Machine-learning estimates, not calculations

Task: estimate the estimated r²SCAN+rVV10 result for P-6m2 TaN(10-10) on F-43m ScNiBi(110) (remark: this method failed a lab check: work of separation).
Answer: interface separation energy 1.4 J/m²

Task: estimate the estimated r²SCAN+rVV10 result for the Cd(10-10) (P63/mmc)/TaSi2(0001) (P6422) interface.
Answer: interface separation energy 1.9 J/m²

Task: estimate the estimated r²SCAN+rVV10 result for the Ta6S(001) (C2/c)/Si2N2O(100) (Cmc21) interface (remark: this method failed a lab check: work of separation).
Answer: interface separation energy 3.6 J/m²

Q: What does estimated r²SCAN+rVV10 give for P42/mnm CoF2(101) on P212121 BaSiO3(001)?
A: The interface separation energy is 1.1 J/m².

Q: What does estimated r²SCAN+rVV10 give for the Ca2Sn(001) (Pnma)/4H SiC(11-20) interface?
A: The interface separation energy is 1.6 J/m².

Task: estimate the estimated r²SCAN+rVV10 result for the Rb2PtCl6(110) (Fm-3m)/SrTiO3(100) (Pm-3m) interface.
Answer: interface separation energy 0.3 J/m²

Q: What does estimated r²SCAN+rVV10 give for the TbTe(100) (Fm-3m)/ZrSi2(021) (Cmcm) interface?
A: The interface separation energy is 1.2 J/m².

Task: estimate the estimated r²SCAN+rVV10 result for the CoSi(100) (P213)/CdSe(110) (F-43m) interface (remark: this method failed a lab check: work of separation).
Answer: interface separation energy 1 J/m²